Output of a DFT surrogate for materials that may not exist (not simulated directly):

ML-r2SCAN+rVV10 gives N2Te3Y4 (space group Pnma, No. 62) (at 300 K) a lattice thermal diffusivity of 1.13 mm²/s.

ML-r2SCAN+U+rVV10 gives Ge2Te2O7F2 (space group P-1) (at 300 K) a lattice thermal diffusivity of 1.52 mm²/s.

ML-r2SCAN+rVV10 gives Ag2AsBa2Sb (space group P-6m2, No. 187) (at 300 K) a lattice thermal diffusivity of 1.53 mm²/s.

ML-DFT-r2SCAN predicts that Ca3InN3 (calcium indium nitride) (space group P6_3/m, No. 176) (at 300 K) has a lattice thermal diffusivity of 2.77 mm²/s.

ML-DFT-r2SCAN predicts that Ba2Cd15S17Se12 (space group I-4m2, No. 119) (at 300 K) has a lattice thermal diffusivity of 0.60 mm²/s.

ML-DFT-r2SCAN gives Cu2WO5 (space group C2/m) (at 300 K) a lattice thermal diffusivity of 0.63 mm²/s.

ML-r2SCAN+U predicts that Cr2CuNiO16W4 (space group Imm2, No. 44) (at 300 K) has a lattice thermal diffusivity of 1.31 mm²/s.

ML-DFT-r2SCAN gives Ca3Ga2O18Se6 (space group R-3c, No. 167) (at 300 K) a lattice thermal diffusivity of 1.21 mm²/s.